Estimates for ideal, clean interfaces

| crystal | method | remark | work of separation [J m-2] |
|---|---|---|---|
| PdCoO<sub>2</sub>(01-12) deposited on SrZn<sub>2</sub>As<sub>2</sub>(10-11) | estimated r²SCAN+rVV10 | this method failed a lab check: work of separation | 0.91 |
| CrB<sub>4</sub>(101) deposited on BaSrTi<sub>2</sub>O<sub>6</sub>(110) [perovskite (100)] | estimated r²SCAN+rVV10 | this method failed a lab check: work of separation | 1.88 |